Predictions of a model fitted to DFT

* single-layer ZrNCl on a Tl(0001) electrode: ML-r²SCAN+rVV10 with HSE06 band edges (remark: this method failed a lab check) n-type Schottky barrier height 0.10 eV
* amorphous Si42Mg34B24 oxide: ML-r²SCAN+rVV10 (remark: a learned potential made the glass) mass density 2.49 g/cm³
* InAs/AlAs1−xSbx (x = 0.375) heterostructure, strained to GaSb (001): ML-HSE06 with spin–orbit coupling (remark: this method failed a lab check) conduction band step from InAs to AlAs0.625Sb0.375 0.99 eV
* monoclinic calcium magnesium bismuth phosphide (Ca3Mg2BiP) (#6): ML-r²SCAN+rVV10 predicted VBM–CBM gap 0.00 eV
* cubic Li4B3Si3O12I (#218): ML-r2SCAN meta-GGA predicted VBM–CBM gap 6.22 eV
* In0.75Al0.25As/GaSb on InP(001): ML-HSE06 with spin–orbit coupling (remark: this method failed a lab check) conduction band step from In0.75Al0.25As to GaSb 0.70 eV
* rhombohedral K3Li3SiP3 (#166): ML-r²SCAN+rVV10 bulk modulus B 29.9 GPa
* MoN on a Si(001) substrate, with segregated N: ML-r2SCAN meta-GGA areal energy density of the interface -2.88 J/m^2